ML-r²SCAN+rVV10 with HSE06 band edges gives the rhombohedral Ga2O3(01-12)/Au2O3(010) heterointerface a hole barrier from Ga2O3 into Au2O3 of -1.1 eV.

ML-r²SCAN+rVV10 with HSE06 band edges predicts that F-43m GaN(110) on Pnma Sn2S3(001) has a hole barrier from GaN into Sn2S3 of -1.2 eV.